C15H15MnN4O5 in #2 by ML-r2SCANh (remark: without LO-TO splitting) → highest zone-center phonon 3385 cm-1
NbRhAl in #63 by ML-DFT (r2SCAN) (remark: without LO-TO splitting) → highest zone-center phonon 363 cm-1